A fitted model's guesses (not first-principles results):

cubic IrNiZr2(110) slab (space group Fm-3m, no. 225) by ML-r2SCAN -> work function 3.79 eV